Surrogate-model predictions

{"formula": "P42/mnm Ti2N(110) on P-421m BaSe3(100)", "xc": "ML-r²SCAN+rVV10", "remark": "this method failed a lab check: work of separation", "W_sep [J/m²]": 4.38}